Estimates for ideal, clean interfaces

{"compound": "PdCu3(100) grown on Ba2Bi2O5(100)", "method": "ML-estimated r2SCAN+rVV10", "remark": "this method failed a lab check: work of separation", "work of separation [J m-2]": 1.12}
{"compound": "NiB(010) grown on Ta2AlC(0001)", "method": "ML-estimated r2SCAN+rVV10", "work of separation [J m-2]": 4.9}
{"compound": "Ba2In2O5(100) grown on InP(100)", "method": "ML-estimated r2SCAN+rVV10", "work of separation [J m-2]": 3.95}
{"compound": "MgI2(0001) grown on InSe(0001) (P-6m2)", "method": "ML-estimated r2SCAN+rVV10", "work of separation [J m-2]": 0.23}